Predictions of a model fitted to DFT (not calculations).

ML-r²SCAN run on Be6N3H2Cl (P-3m1) finished: non-SOC r2SCAN band gap = 4.1 eV
ML-r²SCAN run on Ag2Al (P2_1/m) finished: CIE 1976 lightness = 85
ML-r2SCAN+rVV10 run on CuZn(110)/MgWO4(−111) (remark: this method failed a lab check) finished: wetting angle θ = 129 °
ML-r²SCAN run on YTi2CuAl3Ge2 (Amm2) finished: interband contribution to ε_2 at 2 eV = 23